Please note that all values here are machine-learned estimates of the indicated method's results, not actual calculations or measurements. Some random noise has been added.

Our ML-estimated HSE06 estimate of the binding energy (energy released when two neutral defects form a neutral pair) for substitutional P as a nearest neighbour of substitutional W in Ge (Fd-3m) is about 1.5 eV.
The ML-estimated HSE06 total binding energy (neutral cluster relative to all its separate neutral parts, positive if bound) for the GeSe2V complex in Si (Fd-3m) is about 6.1 eV.
As for a vacant Ge site adjacent to S on a host lattice site in germanium, the binding energy (drop in energy from two distant neutral defects to one neutral pair) with ML-estimated HSE06 comes out at 2.3 eV.
The interstitial trapping energy obtained with ML-estimated HSE06 for a vacant site bordered by two Te in substitutional positions in silicon with a single O interstitial attached (remark: all defects neutral) is 2.6 eV.
The neutral-pair binding energy (positive when the pair is more stable than its separate neutral parts) obtained with ML-estimated HSE06 for the nearest-neighbour configuration of Ag at an interstitial site and the Li_Si substitutional defect in Si (Fd-3m) is 3.28 eV.
Estimated complex binding energy (sum of the two neutral formation energies minus that of the neutral pair) for Ti at a site normally held by Ge and the Ni_i defect on neighbouring sites in germanium (ML-estimated HSE06): 1.7 eV.
We report the ML-estimated HSE06 binding energy (drop in energy from two distant neutral defects to one neutral pair) for W at a site normally held by Ge and one As atom in place of a host Ge atom in adjacent positions in the SiGe lattice as 1.0 eV.
According to ML-estimated HSE06, the pair binding strength (energy by which the neutral pair lies below its separate neutral constituents) for one Au atom in an interstitial position immediately neighbouring the W_i defect in Si (Fd-3m) equals about 0.63 eV.
System: interstitial Pt attached to a single Al3V defect in Ge (Fd-3m); functional: ML-estimated HSE06; neutral-interstitial binding energy: 4.5 eV.
